{"formula": "monoclinic Ce3Th3Zr2S3O13", "sg": "#14", "case": "(110)-oriented surface", "xc": "ML-r2SCAN+U", "VBM depth below vacuum [eV]": 5.40}
{"formula": "monoclinic BaTi(AsO4)2", "sg": "#12", "case": "(11-2)-oriented surface", "xc": "ML-DFT (r2SCAN)", "VBM depth below vacuum [eV]": 7.55}
{"formula": "monoclinic Zr5O2S8", "sg": "#12", "case": "(100)-oriented surface", "xc": "ML-r2SCAN+rVV10", "VBM depth below vacuum [eV]": 6.50}
{"formula": "triclinic C10H16N2O8", "sg": "#2", "case": "(-111)-oriented surface", "xc": "ML-DFT (r2SCAN)", "VBM depth below vacuum [eV]": 6.14}
{"formula": "monoclinic LaScW4Au2O16", "sg": "#4", "case": "(001)-oriented surface", "xc": "ML-DFT (r2SCAN)", "VBM depth below vacuum [eV]": 7.07}
{"formula": "hexagonal Zn2GaMoO5", "sg": "#194", "case": "(11-20)-oriented surface", "xc": "ML-r2SCAN+U", "VBM depth below vacuum [eV]": 5.14}
{"formula": "tetragonal Zn3BeO4", "sg": "#121", "case": "(001)-oriented surface", "xc": "ML-DFT (r2SCAN)", "VBM depth below vacuum [eV]": 5.83}
{"formula": "cubic mercury sulfide", "sg": "#211", "case": "(411)-oriented surface", "xc": "ML-r2SCAN+rVV10", "VBM depth below vacuum [eV]": 5.89}
{"formula": "orthorhombic Rb3NbTe2S2", "sg": "#62", "case": "(010)-oriented surface", "xc": "ML-r2SCAN+rVV10", "VBM depth below vacuum [eV]": 4.22}
{"formula": "K3Pb2PaTe6", "sg": "C2/m", "case": "(31-1) surface", "xc": "ML-r2SCAN+rVV10", "VBM depth below vacuum [eV]": 4.65}
{"formula": "YOI", "sg": "P4/nmm", "case": "(101) surface", "xc": "ML-DFT (r2SCAN)", "VBM depth below vacuum [eV]": 5.83}
{"formula": "orthorhombic NaVO2", "sg": "#58", "case": "(101)-oriented surface", "xc": "ML-DFT (r2SCAN)", "VBM depth below vacuum [eV]": 1.97}
{"formula": "monoclinic AgInC2O6", "sg": "#15", "case": "(110)-oriented surface", "xc": "ML-r2SCAN+rVV10", "VBM depth below vacuum [eV]": 6.67}
{"formula": "AgGe2Br5", "sg": "C2/m", "case": "(100) surface", "xc": "ML-r2SCAN+rVV10", "VBM depth below vacuum [eV]": 6.18}
{"formula": "rhombohedral NaGaS2", "sg": "#166", "case": "(10-14)-oriented surface", "xc": "ML-DFT (r2SCAN)", "VBM depth below vacuum [eV]": 5.50}
{"formula": "monoclinic KPb5AlO12", "sg": "#12", "case": "(10-1)-oriented surface", "xc": "ML-DFT (r2SCAN)", "VBM depth below vacuum [eV]": 6.62}
{"formula": "CsNa2Sb", "sg": "Fm-3m", "case": "(111) surface", "xc": "ML-r2SCAN+rVV10", "VBM depth below vacuum [eV]": 1.95}
{"formula": "cubic ordered Mg3Sb1.5As0.5", "sg": "#206", "case": "(111)-oriented surface", "xc": "ML-r2SCAN+rVV10", "VBM depth below vacuum [eV]": 4.47}
{"formula": "rhombohedral magnesium nitride", "sg": "#167", "case": "(01-12)-oriented surface", "xc": "ML-DFT (r2SCAN)", "VBM depth below vacuum [eV]": 4.24}
{"formula": "LiCaS3", "sg": "C2/m", "case": "(20-1) surface", "xc": "ML-DFT (r2SCAN)", "VBM depth below vacuum [eV]": 4.88}
{"formula": "trigonal Sn4H9C18F33", "sg": "#147", "case": "(10-10)-oriented surface", "xc": "ML-r2SCAN+rVV10", "VBM depth below vacuum [eV]": 6.63}
{"formula": "tetragonal silver gallium sulfide", "sg": "#140", "case": "(101)-oriented surface", "xc": "ML-DFT (r2SCAN)", "VBM depth below vacuum [eV]": 5.90}
{"formula": "triclinic C4H2O3Cl2", "sg": "#2", "case": "(001)-oriented surface", "xc": "ML-r2SCAN+rVV10", "VBM depth below vacuum [eV]": 6.62}
{"formula": "trigonal ZnGe10C10", "sg": "#156", "case": "(10-10)-oriented surface", "xc": "ML-DFT (r2SCAN)", "VBM depth below vacuum [eV]": 4.94}